According to ML-r²SCAN, the Ac3SbSe3 (11-20) surface [R3c, No. 161] has an IP of 4.22 eV.
According to ML-r²SCAN, the SrNaSb (101) surface [Pnma, No. 62] has an IP of 3.14 eV.
At the ML-r2SCAN+rVV10 level, the Ga4Ho2O9 (100) surface [Pbam, No. 55] (remark: 4f levels left out) shows an IP of 6.22 eV.
At the ML-r²SCAN level, the K2Er2B2UO10 (010) surface [P2_1/c, No. 14] (remark: 4f levels left out) shows an IP of 5.30 eV.
At the ML-r2SCAN+rVV10 level, the ZnCa4Si2As4P2 (001) surface [P2_1/m, No. 11] shows an IP of 4.23 eV.
According to ML-r²SCAN, the (100) surface of ScGeNbO6 [P-1] has an IP of 7.81 eV.
According to ML-r2SCAN+rVV10, the CaICl (101) surface [Pnma, No. 62] has an IP of 6.75 eV.
At the ML-r²SCAN level, the (111) surface of TlScO3 [Ibca] shows an IP of 6.28 eV.
At the ML-r²SCAN level, the SnCa3Si2O9 (101) surface [P2_1/c, No. 14] shows an IP of 5.73 eV.
At the ML-r²SCAN level, the (111) surface of K2S [Fm-3m] shows an IP of 3.35 eV.
At the ML-r²SCAN level, the SrGe3O7 (101) surface [P2_1/m, No. 11] shows an IP of 6.73 eV.
According to ML-r²SCAN, the (010) surface of LaSn2Se2I3 [Cmcm] has an IP of 5.48 eV.
According to ML-r²SCAN, the Al5YAcN7 (100) surface [Cmc2_1, No. 36] has an IP of 3.81 eV.
According to ML-r2SCAN+rVV10, the LaTlTe2 (10-11) surface [P6_3/mmc, No. 194] has an IP of 4.51 eV.
At the ML-r2SCAN+rVV10 level, the Zn6Te2Se3O3 (001) surface [P2_1/m, No. 11] shows an IP of 5.48 eV.
At the ML-r²SCAN level, the (110) surface of AgSnSbS4 [Imma] shows an IP of 5.42 eV.
According to ML-r²SCAN, the (121) surface of Li3CoN2 [Ibam] has an IP of 2.81 eV.
According to ML-r²SCAN, the NpUNa2N4 (001) surface [P2/m, No. 10] has an IP of 1.49 eV.
At the ML-r²SCAN level, the BaLiN (111) surface [P4/nmm, No. 129] shows an IP of 1.93 eV.
At the ML-r²SCAN level, the Re3Ge2Sb3O5F34 (131) surface [Cmmm, No. 65] shows an IP of 9.84 eV.
According to ML-r2SCAN+U+rVV10, the WTiCoO6 (3-1-21) surface [P-31c, No. 163] has an IP of 7.07 eV.
At the ML-r²SCAN level, the Zr2La2O5Po2 (103) surface [P2_1/m, No. 11] shows an IP of 3.70 eV.
According to ML-r²SCAN, the GaLaBr6 (010) surface [P-1, No. 2] has an IP of 7.62 eV.
According to ML-r²SCAN, the ZnCuNaSiS4 (010) surface [Pc, No. 7] has an IP of 4.95 eV.